These calculated values have been blurred a little, so none is exact

{"compound": "h-BN", "space_group": "P63/mmc", "system": "B vacancy paired with one Al atom in place of a host B atom at nearest-neighbour distance", "method": "approximate HSE06", "remark": "Al_B–v_B(0) has rearranged away from the named sites; v_B can rearrange into a lower defect", "energy released by the reaction Al_B(0) + v_B(0) → Al_B–v_B(0) [eV]": 2.44}
{"compound": "zinc-blende GaAs", "system": "In occupying one Ga site paired with an empty Ga lattice site at nearest-neighbour distance", "method": "approximate HSE06", "remark": "In_Ga–v_Ga can rearrange into a lower defect; v_Ga can rearrange into a lower defect", "reaction energy gain for In_Ga(0) + v_Ga(-1) → In_Ga–v_Ga(-1) [eV]": 0.31}
{"compound": "germanium", "system": "first-neighbour pair formed by a single In atom replacing Ge and one H atom in an interstitial position", "method": "approximate HSE06", "binding energy in the neutral charge state [eV]": 1.84}
{"compound": "monoclinic ZrO2", "system": "Ta-on-Zr substitution adjacent to Ca at a site normally held by Zr", "method": "approximate HSE06", "remark": "the host may rearrange around Ca_Zr–Ta_Zr(+1); the host may rearrange around Ca_Zr(0)", "binding energy of the +1 complex [eV]": 0.28}
{"compound": "β-Ga2O3", "system": "vacancy on the Ga sublattice and substitutional Be on the Ga site on neighbouring sites", "method": "approximate HSE06", "remark": "Be_Ga–v_Ga(0) can rearrange into a lower defect; Be_Ga–v_Ga can rearrange into a lower defect; v_Ga can rearrange into a lower defect", "neutral binding energy [eV]": 0.52}
{"compound": "Hf0.5Zr0.5O2 in hafnia's polar orthorhombic form, with Hf and Zr in alternate (001) planes", "system": "complex of Ga in place of one Hf atom and a Si_Hf substitution", "method": "approximate HSE06", "binding energy (positive if they attract) (Ga_Hf(-1) + Si_Hf(+1) → Ga_Hf–Si_Hf(0)) [eV]": 0.24}
{"compound": "α-Al2O3", "system": "Si atom occupying an Al site paired with an Al vacancy", "method": "approximate HSE06", "remark": "Si_Al–v_Al can rearrange into a lower defect; v_Al can rearrange into a lower defect", "binding energy in the neutral charge state [eV]": 7.24}
{"compound": "rhombohedral LaAlO3", "system": "Ca on La's site next to interstitial H", "method": "approximate HSE06", "binding energy (positive if they attract) (Fermi level at the conduction band's bottom) [eV]": -0.36}